Estimated by a model fitted to DFT

Task: estimate the ML-r2SCAN+rVV10 result for Fm-3m Ir(111) on Fm-3m Rh2P(100).
Answer: W_sep 4.92 J m⁻²

Task: estimate the ML-r2SCAN+rVV10 result for Fm-3m CaS(100) with a Fd-3m Pd13Te3(100) overlayer (remark: this method failed a lab check: work of separation).
Answer: W_sep 1.26 J m⁻²

Q: What does ML-r2SCAN+rVV10 give for Fm-3m PbS(100) with a Pnnm FeAs2(101) overlayer?
A: The W_sep is 1.01 J m⁻².

Q: What does ML-r2SCAN+rVV10 give for C2/m NbAs2(20-1) with a P6/mmm TiB2(10-12) overlayer?
A: The W_sep is 3.07 J m⁻².

Q: What does ML-r2SCAN+rVV10 give for I4/mmm Ca4Sb2O(001) with a P42/m PdS(001) overlayer?
A: The W_sep is 1.65 J m⁻².

Task: estimate the ML-r2SCAN+rVV10 result for P-3m1 Li2CeP2(0001) with a P-6m2 NbN(10-12) overlayer (remark: this method failed a lab check: work of separation).
Answer: W_sep 2.33 J m⁻²

Task: estimate the ML-r2SCAN+rVV10 result for Fm-3m TiN(100) on P63/mmc NiSb(10-10).
Answer: W_sep 0.9 J m⁻²

Task: estimate the ML-r2SCAN+rVV10 result for I41md NbP(001) with a Pm-3m LaZn(110) overlayer.
Answer: W_sep 3.15 J m⁻²

Task: estimate the ML-r2SCAN+rVV10 result for P6/mmm NbB2(0001) on Pm-3m SrHg(111).
Answer: W_sep 2.42 J m⁻²

Task: estimate the ML-r2SCAN+rVV10 result for R-3m GeSb2Te4(0001) with an I41md NbP(103) overlayer (remark: this method failed a lab check: work of separation).
Answer: W_sep 0.6 J m⁻²

Task: estimate the ML-r2SCAN+rVV10 result for P-1 Nb2Se9(001) with a Pm-3m BaNbO3(100) overlayer (remark: this method failed a lab check: work of separation).
Answer: W_sep 1.16 J m⁻²

Q: What does ML-r2SCAN+rVV10 give for P-4m2 AlGaAs2(001) [zincblende (100)] on P4/nmm PrOBr(001)?
A: The W_sep is 0.39 J m⁻².

Task: estimate the ML-r2SCAN+rVV10 result for Li2CO3(001) (zabuyelite structure) with a Be(0001) overlayer (remark: this method failed a lab check: a work of adhesion's change between two substrates).
Answer: W_sep 0.29 J m⁻²

Task: estimate the ML-r2SCAN+rVV10 result for HfSiO4(101) (zircon structure) with an Ag(111) overlayer (remark: this method failed a lab check: a work of adhesion's change between two substrates).
Answer: W_sep 0.94 J m⁻²

Task: estimate the ML-r2SCAN+rVV10 result for Pm-3m BaZrO3(110) on F-43m TaRuSb(110).
Answer: W_sep 2.42 J m⁻²

Q: What does ML-r2SCAN+rVV10 give for Pmmn Ag3Sn(100) on Pnma BiCuS2(001) (remark: this method failed a lab check: work of separation)?
A: The W_sep is 0.79 J m⁻².

Q: What does ML-r2SCAN+rVV10 give for P-31m PbSb2O6(10-12) with a Fm-3m K2S(110) overlayer?
A: The W_sep is 1.14 J m⁻².

Task: estimate the ML-r2SCAN+rVV10 result for Fm-3m ThGe(100) with a Pm-3m LuPd(111) overlayer.
Answer: W_sep 2.16 J m⁻²

Task: estimate the ML-r2SCAN+rVV10 result for Im-3m Li(111) with an I4/mmm TiAl3(101) overlayer.
Answer: W_sep 2.09 J m⁻²

Task: estimate the ML-r2SCAN+rVV10 result for Pm-3m CoAl(110) with a P63/mmc Mg(0001) overlayer.
Answer: W_sep 2.33 J m⁻²

Task: estimate the ML-r2SCAN+rVV10 result for Cmc21 Bi2SiO5(110) with a P63/mmc Mg(10-10) overlayer (remark: this method failed a lab check: work of separation).
Answer: W_sep 1.92 J m⁻²

Task: estimate the ML-r2SCAN+rVV10 result for Fm-3m Rh(110) with a Fm-3m Ag(100) overlayer.
Answer: W_sep 2.97 J m⁻²

Q: What does ML-r2SCAN+rVV10 give for Fm-3m NdN(100) with a Fm-3m TiC(100) overlayer (remark: this method failed a lab check: work of separation)?
A: The W_sep is 1.4 J m⁻².

Task: estimate the ML-r2SCAN+rVV10 result for Fd-3m LiGa(111) with a Pm-3m HoTl(100) overlayer.
Answer: W_sep 1.75 J m⁻²